Surrogate-model predictions

Co (0001) (P6_3/mmc) deposited on LiNbO3 (11-20) (R3c) | surrogate r2SCAN+rVV10 (remark: this method failed a lab check: work of separation) | work of separation: 1.6 J/m²
ScNbO4 (11-1) (P2/c) deposited on SrBi2O4 (100) (C2/m) | surrogate r2SCAN+rVV10 | work of separation: 0.5 J/m²
Ta (100) (Im-3m) deposited on RbLaSe2 (0001) (R-3m) | surrogate r2SCAN+rVV10 (remark: this method failed a lab check: work of separation) | work of separation: 0.3 J/m²
AlInN2 (100) (Pmc2_1) [wurtzite (11-20)] deposited on LaAlO3 (10-14) (R-3c) | surrogate r2SCAN+rVV10 | work of separation: 2.3 J/m²
Ti (0001) (P6_3/mmc) deposited on NiSi2 (111) (Fm-3m) | surrogate r2SCAN+rVV10 | work of separation: 4 J/m²
Tb (0001) (P6_3/mmc) deposited on 6H SiC (0001)A | surrogate r2SCAN+rVV10 (remark: this method failed a lab check: work of separation) | work of separation: 4.6 J/m²
TaN (100) (Fm-3m) deposited on YPtSb (100) (F-43m) | surrogate r2SCAN+rVV10 (remark: this method failed a lab check: work of separation) | work of separation: 1.3 J/m²
Ru(0001) on SiO2(111) (α-cristobalite structure) | surrogate r2SCAN+rVV10 (remark: this method failed a lab check: a work of adhesion's change between two substrates) | work of separation: 1 J/m²
NbRh3 (111) (Pm-3m) deposited on TiSb2 (112) (I4/mcm) | surrogate r2SCAN+rVV10 | work of separation: 3.3 J/m²
FeRh (111) (Pm-3m) deposited on Ba2PbO4 (110) (I4/mmm) | surrogate r2SCAN+rVV10 (remark: this method failed a lab check: work of separation) | work of separation: 3.2 J/m²
Li2S (110) (Fm-3m) deposited on AgCuS (010) (Cmcm) | surrogate r2SCAN+rVV10 | work of separation: 0.4 J/m²
NdGa2 (10-12) (P6/mmm) deposited on Ni3P (110) (I-4) | surrogate r2SCAN+rVV10 | work of separation: 2.6 J/m²
Ag3Sn (001) (Pmmn) deposited on Hf2Te (001) (C2/m) | surrogate r2SCAN+rVV10 | work of separation: 1.2 J/m²
Mo2N (100) (I4_1/amd) deposited on SrTl (110) (Pm-3m) | surrogate r2SCAN+rVV10 | work of separation: 1.9 J/m²
LaOBr (001) (matlockite type) with a Ce (001) overlayer | surrogate r2SCAN+rVV10 (remark: this method failed a lab check: a work of adhesion's change between two substrates) | work of separation: 0.7 J/m²
Pm-3m HfRu(110) on P42/mnm ZnF2(110) | surrogate r2SCAN+rVV10 (remark: this method failed a lab check: work of separation) | work of separation: 1.6 J/m²
Ta2AlC (0001) (P6_3/mmc) deposited on MgBe2N2 (0001) (P-3m1) | surrogate r2SCAN+rVV10 (remark: this method failed a lab check: work of separation) | work of separation: 4.1 J/m²
RbDyO2 (0001) (R-3m) deposited on ZnSe2 (110) (Pa-3) | surrogate r2SCAN+rVV10 | work of separation: 0.4 J/m²
In (101) (I4/mmm) deposited on Sc2S3 (001) (Fddd) | surrogate r2SCAN+rVV10 (remark: this method failed a lab check: work of separation) | work of separation: 0.6 J/m²
Im-3m K(110) on P63/mmc Tb(10-11) | surrogate r2SCAN+rVV10 | work of separation: 0.5 J/m²
6H SiC (0001)A deposited on InGaN2 (100) (Pmc2_1) [wurtzite (11-20)] | surrogate r2SCAN+rVV10 | work of separation: 2.9 J/m²
ErMg (100) (Pm-3m) deposited on KGa3 (112) (I-4m2) | surrogate r2SCAN+rVV10 (remark: this method failed a lab check: work of separation) | work of separation: 2.2 J/m²
CuAu (110) (P4/mmm) deposited on Zr5Ge3 (0001) (P6_3/mcm) | surrogate r2SCAN+rVV10 | work of separation: 3.3 J/m²
MoP (10-10) (P-6m2) deposited on MgSe2 (100) (Pa-3) | surrogate r2SCAN+rVV10 (remark: this method failed a lab check: work of separation) | work of separation: 1 J/m²
Cu (100) (Fm-3m) deposited on LaNi2 (110) (Fd-3m) | surrogate r2SCAN+rVV10 | work of separation: 3.2 J/m²
LaCuO3 (01-12) (R-3c) deposited on ZrB12 (100) (Fm-3m) | surrogate r2SCAN+rVV10 | work of separation: 5.2 J/m²
Pm-3m ZrRh3(110) on P213 RuSi(110) | surrogate r2SCAN+rVV10 (remark: this method failed a lab check: work of separation) | work of separation: 4.7 J/m²
BaAu2P4 (001) (Fddd) deposited on RbCaF3 (110) (Pm-3m) | surrogate r2SCAN+rVV10 | work of separation: 0.5 J/m²
Li2CeP2 (0001) (P-3m1) deposited on WS2 (0001) (P6_3/mmc) | surrogate r2SCAN+rVV10 | work of separation: 0.4 J/m²
CdCl2 (0001) (R-3m) deposited on K2PdCl6 (110) (Fm-3m) | surrogate r2SCAN+rVV10 | work of separation: 0.1 J/m²
TiW (100) (Fd-3m) [bcc (100)] deposited on YPtSb (100) (F-43m) | surrogate r2SCAN+rVV10 (remark: this method failed a lab check: work of separation) | work of separation: 2.8 J/m²
ScB12 (111) (Fm-3m) deposited on Ni3N (0001) (P6_322) | surrogate r2SCAN+rVV10 | work of separation: 5.6 J/m²